Surrogate-model predictions

Within ML-predicted r²SCAN+rVV10, a hexagonal NdGa₂(101̄2)/tetragonal AgGaSe₂(110) stack (remark: this method failed a lab check: work of separation) is found to have a work of separation W_sep of 1.67 J/m².
Within ML-predicted r²SCAN+rVV10, a NaTl-type LiGa(110)/cubic HfPdSn(100) stack (remark: this method failed a lab check: work of separation) is found to have a work of separation W_sep of 2.01 J/m².
P63/mmc Pt2B(10-10) on P-4m2 AlInAs2(112) [zincblende (110)] was studied in ML-predicted r²SCAN+rVV10 (remark: this method failed a lab check: work of separation), where its work of separation W_sep equals 1.7 J/m².
a perovskite Ti₃AlC(100)/cubic ScPdSb(100) stack was studied in ML-predicted r²SCAN+rVV10 (remark: this method failed a lab check: work of separation), where its work of separation W_sep equals 2.3 J/m².
CuPd(110) on S-ended Ti2SC(0001) (211 MAX structure) was studied in ML-predicted r²SCAN+rVV10 (remark: this method has passed no lab check, and failed one on pairs that react), where its work of separation W_sep equals 1.92 J/m².
a fcc Cu(110)/monoclinic In₂Ge₂O₇(110) stack was studied in ML-predicted r²SCAN+rVV10 (remark: this method failed a lab check: work of separation), where its work of separation W_sep equals 1.58 J/m².
a cubic CdSe(110)/tetragonal AgGaS₂(101) stack was studied in ML-predicted r²SCAN+rVV10, where its work of separation W_sep equals 0.66 J/m².
Within ML-predicted r²SCAN+rVV10, an orthorhombic CaAg(010)/cubic Ir(111) stack is found to have a work of separation W_sep of 2.94 J/m².